Estimated by a model fitted to DFT

The F_O-Mn_i complex in theta-Al2O3 (space group C2/m) was studied in ML-predicted HSE06, where its binding energy (positive if they attract) (F_O(+1) + Mn_i(+1) → F_O–Mn_i(+2)) equals -0.48 eV.
Ti on W's site next to interstitial Se in 2H-WSe2 (space group P63/mmc) was studied in surrogate HSE06, where its binding energy with the Fermi level at the conduction band's bottom equals 0.24 eV.
An extra Co atom between lattice sites next to Se on the Si sublattice in diamond cubic Si was studied in ML-HSE06 (remark: shallow levels aren't counted), where its E_C − ε(+1/0) equals 0.12 eV.
Within surrogate HSE06, C occupying one Si site adjacent to N on the Ge sublattice in zinc-blende SiGe (space group F-43m) (an ordered alloy) is found to have a pair binding energy for a Fermi level at mid-gap of 0.37 eV.
Within ML-HSE06, Se on O's site next to interstitial Fe in baddeleyite-type HfO2 is found to have a binding energy (positive if they attract) (Se_O(0) + Fe_i(0) → Se_O–Fe_i(0)) of 0.45 eV.
Within estimated HSE06, a silver atom occupying a gallium site next to manganese replacing a gallium atom in wurtzite GaN is found to have a binding energy with the Fermi level at mid-gap of 0.68 eV.
Ti on Si's site next to interstitial Co in 4H-SiC was studied in surrogate HSE06, where its binding energy (positive if they attract) (Ti_Si(0) + Co_i(0) → Ti_Si–Co_i(0)) equals 0.83 eV.
Within estimated HSE06, F on P's site next to Te on P's site in 3C-GaP (remark: shallow levels aren't counted) is found to have an energy of the +3/+1 transition above the valence band top of 0.51 eV.
Within ML-predicted HSE06, Na on Y's site next to interstitial N in bixbyite Y2O3 is found to have a binding energy (positive if they attract) (Na_Y(-2) + N_i(-2) → Na_Y–N_i(-4)) of -1.06 eV.
Within surrogate r2SCAN, vanadium interstitial migration in β-gallium sesquioxide (q = +5) is found to have a migration barrier of 1.1 eV.
Within ML-estimated r2SCAN, interstitially diffusing Si in charge state +2 in AlN (space group P63mc) (wurtzite) is found to have a migration barrier of 1.37 eV.
Substitutional La on the Zr site next to one Mn atom in an interstitial position in HfZrO4 (space group Pc) (an ordered alloy) was studied in ML-HSE06, where its defect-pair binding energy for La_Zr(-1) + Mn_i(+1) → La_Zr–Mn_i(0) equals 0.47 eV.
The Cd_Zr substitutional defect adjacent to the B_Zr substitutional defect in monoclinic ZrO2 was studied in surrogate HSE06, where its reaction energy gain for B_Zr(+1) + Cd_Zr(+1) → B_Zr–Cd_Zr(+2) equals 1.19 eV.
Within surrogate HSE06, the C_i-Mn_i complex in beta-Si3N4 (space group P63/m) (remark: shallow levels aren't counted) is found to have a transition level above valence band (+3/+2) of 0.49 eV.
Within ML-estimated HSE06, I in place of one O atom paired with a W atom occupying an In site in InGaZnO4 (space group P2/m) (an ordered alloy) (remark: shallow levels aren't counted) is found to have a +2/+1 charge-state transition energy above the VBM of 2.91 eV.
The interstitial Cr atom in charge state +1 in SiO2 (space group P3221) (α-quartz) was studied in estimated HSE06, where its migration barrier equals 0.34 eV.
A nearest-neighbor pair of a V_O vacancy and substitutional P on the Mg sublattice in periclase (MgO) was studied in ML-estimated HSE06 (remark: shallow levels aren't counted), where its transition level above valence band (+4/+3) equals 1.85 eV.
Within ML-HSE06, Ti on the Al site beside C replacing an O atom in rhombohedral LaAlO3 (remark: shallow levels aren't counted) is found to have a transition level above valence band (+3/+1) of 2.44 eV.
Within surrogate HSE06, Ga substituting for Ti next to Sr replacing a Ti atom in rutile TiO2 is found to have a binding energy (positive if they attract) (Ga_Ti(0) + Sr_Ti(0) → Ga_Ti–Sr_Ti(0)) of 0.64 eV.
Within surrogate r2SCAN, S on interstitial sites, q = -2 in rhombohedral LiTaO3 is found to have a migration barrier of 1.21 eV.
The Sn-on-In substitution next to the I-on-P substitution in zinc-blende InP (space group F-43m) was studied in ML-HSE06, where its energy gain upon I_P(0) + Sn_In(+1) → I_P–Sn_In(+1) equals 0.18 eV.
A nearest-neighbor pair of a Ni_i interstitial and a copper interstitial in C (space group Fd-3m) was studied in estimated HSE06, where its binding energy (positive if they attract) (Cu_i(+1) + Ni_i(0) → Cu_i–Ni_i(+1)) equals 0.74 eV.
A F atom occupying an O site next to an extra, interstitial Mn atom in bixbyite In2O3 was studied in ML-HSE06, where its binding energy at E_F = mid-gap equals -0.71 eV.
A vacancy of Ge next to interstitial Cu in α-Ge was studied in surrogate HSE06 (remark: shallow levels aren't counted), where its E_C − ε(0/-1) equals 0.59 eV.